Formula, Symmetry, System, Functional, Total energy change on exchanging the positions of two nearby atoms [eV]
RbNaLu2O4, P-6m2, "Rb and Na on each other's sites, charge: 0", ML-r2SCAN meta-GGA, 1.20